crystal	symmetry	system	theory	remark	E(0/+) - E<sub>VBM</sub> [eV]
MgCa<sub>2</sub>O<sub>3</sub>	No. 164	oxygen vacancy	ML-r2SCAN with HSE06 band edges	further charges may be stable	3.92
AlSb	P63mc	interstitial Sb	ML-r2SCAN+rVV10 with HSE06 band edges	further charges may be stable	0.44
Li<sub>8</sub>Sb<sub>2</sub>Se	No. 109	vanadium atom occupying a lithium lattice site	ML-r2SCAN with HSE06 band edges	further charges may be stable	1.09
KNb3O8	Cmcm	interstitial H	ML-DD-RSH-CAM	further charges may be stable	4.89
YAsO<sub>4</sub> (yttrium orthoarsenate)	No. 141	scandium atom occupying an yttrium lattice site	ML-r2SCAN with HSE06 band edges	further charges may be stable	0.66
CsAg5Te3	P42/mnm	Br on Te's site	ML-HSE06	further charges may be stable	0.50
LaSbO<sub>4</sub> (lanthanum orthoantimonate)	No. 14	barium atom occupying an antimony lattice site	ML-HSE06	further charges may be stable	1.13
antiperovskite BiSr<sub>3</sub>N	-	scandium atom occupying a strontium lattice site	ML-HSE06	further charges may be stable	0.92
Ga2O3	Pbcn	Sn on Ga's site	ML-r2SCAN with HSE06 band edges	further charges may be stable	4.32
AgTlTe	No. 62	bromine atom occupying a tellurium lattice site	ML-r2SCAN+rVV10 with HSE06 band edges	further charges may be stable	1.07
Sn<sub>4</sub>SrO<sub>9</sub>	No. 150	iron atom occupying a tin lattice site	ML-HSE06	further charges may be stable	1.00
GaHg<sub>2</sub>AgS<sub>4</sub>	No. 121	promethium atom occupying a mercury lattice site	ML-DD-RSH-CAM	further charges may be stable; 4f levels left out	1.50
TaLi<sub>5</sub>O<sub>5</sub>	No. 12	tungsten atom occupying a tantalum lattice site	ML-DD-RSH-CAM	further charges may be stable	4.41
CaIn<sub>2</sub>O<sub>4</sub> (calcium indium oxide)	No. 14	indium-on-calcium antisite	ML-r2SCAN with HSE06 band edges	further charges may be stable	3.06
Hg4BeS5	I-4	interstitial S	ML-HSE06	further charges may be stable	0.65
V<sub>2</sub>O<sub>5</sub> (divanadium pentoxide)	No. 62	silver interstitial defect	ML-HSE06	further charges may be stable	3.00
perovskite lanthanum rhodium oxide	-	tellurium atom occupying an oxygen lattice site	ML-r2SCAN with HSE06 band edges	further charges may be stable	0.62
ScY<sub>3</sub>O<sub>6</sub>	No. 36	zinc atom occupying an yttrium lattice site	ML-DD-RSH-CAM	further charges may be stable	1.57
Na3Al4Ga3Te16	C2221	Te on Ga's site	ML-r2SCAN with HSE06 band edges	further charges may be stable	0.68
AgCuIn<sub>4</sub>BaSe<sub>8</sub>	No. 82	selenium vacancy	ML-r2SCAN+rVV10 with HSE06 band edges	further charges may be stable	0.34
LiGaO<sub>2</sub> (lithium metagallate)	No. 166	lithium-on-gallium antisite	ML-r2SCAN with HSE06 band edges	further charges may be stable	0.92
Nb2PS10	P21212	F on S's site	ML-HSE06	further charges may be stable	0.53
IrMnBaO<sub>6</sub>	No. 163	oxygen vacancy	ML-HSE06	further charges may be stable	1.20
SnCdTeS	No. 113	dysprosium atom occupying a tin lattice site	ML-HSE06	further charges may be stable; 4f levels left out	1.05